ML-r2SCAN gives rhombohedral YSc8GeTe3S3 (#160) a ratio of absorption cross-section to particle volume for a small sphere suspended in water at wavelengths of 700 to 1350 nm of 8.28 μm²/μm³.